formula; space group; method; result
barium molybdate(VI) (BaMoO4); C2/m; ML-DFT (r2SCAN); direction-averaged coefficient of linear thermal expansion (CLTE) at 300 K 12.3 10⁻⁶/K
Pr3GdAu12O24; I41/a; ML-DFT (r2SCAN); direction-averaged coefficient of linear thermal expansion (CLTE) at 300 K 6.5 10⁻⁶/K
Mg2Zr2Sc3Co3B2; P-43m; ML-DFT (r2SCAN); direction-averaged coefficient of linear thermal expansion (CLTE) at 300 K 9.7 10⁻⁶/K
Nb3Sr4C2; Pmm2; ML-r2SCAN+rVV10, quasi-harmonic to first order; r2SCAN-calculated average linear thermal expansivity at T = 300 K 10.7 10⁻⁶/K
Mg5Zn2In; I4/mcm; ML-DFT (r2SCAN); direction-averaged coefficient of linear thermal expansion (CLTE) at 300 K 21.3 10⁻⁶/K
platinum disulphide (PtS2); P-3m1; ML-r2SCAN+rVV10; direction-averaged coefficient of linear thermal expansion (CLTE) at 300 K 8.8 10⁻⁶/K
Fe3Ir2; I4/mmm; ML-r2SCAN, quasi-harmonic to first order; r2SCAN-calculated average linear thermal expansivity at T = 300 K 8.7 10⁻⁶/K
Sm4Lu2Te9O36; P-3m1; ML-r2SCAN, quasi-harmonic to first order; r2SCAN-calculated average linear thermal expansivity at T = 300 K 4.0 10⁻⁶/K